Learned estimates of DFT results for real and hypothetical materials:

crystal; method; remark; Schottky barrier Φ_n [eV]
monolayer PtTe2 on 1T-TaS2; ML-r²SCAN+rVV10 with HSE06 band edges; this method failed a lab check; 0.84
Cu(100)–ZrS₃ monolayer interface; ML-r²SCAN+rVV10 with HSE06 band edges; this method failed a lab check; 0.25
Ru(11-20)–arsenene monolayer interface; ML-r²SCAN+rVV10 with HSE06 band edges; this method failed a lab check; 1.05
monolayer TiS3 on Ir(100); ML-r²SCAN+rVV10 with HSE06 band edges; this method failed a lab check; 0.07
CoSi₂(110)–WSe₂ monolayer interface; ML-r²SCAN+rVV10 with HSE06 band edges; this method failed a lab check; 0.86
PdTe₂–GaS monolayer interface; ML-r²SCAN+rVV10 with HSE06 band edges; this method failed a lab check; 1.12
V(110)–WSSe monolayer (S side down) interface; ML-r²SCAN+rVV10 with HSE06 band edges; this method failed a lab check; 0.73
TiN(110)–MoSe₂ monolayer interface; ML-r²SCAN+rVV10 with HSE06 band edges; this method failed a lab check; 0.42